Properties predicted by machine learning (not calculations).

formula & symmetry & system & method & remark & result \\
\hline
triclinic silver zinc gallium sulfide AgZn3GaS5 & P1, #1 & phosphorus substitutional on sulfur (P_S) & ML-r2SCAN with HSE06 band edges & further charges may be stable & (0/-1) acceptor level above the valence band 0.82 eV \\
monoclinic Pr2MoSn6 intermetallic & C2/m, #12 & - & ML-r2SCAN & - & free-carrier plasma frequency 2.46 eV \\
tetragonal C2H6BaN4O5 & I-4, #82 & - & ML-HSE06 & - & predicted energy gap 6.11 eV \\
Zn in the Ni matrix (T = 500 K) & - & - & ML-r2SCAN & - & grain boundary segregation free energy -0.18 eV \\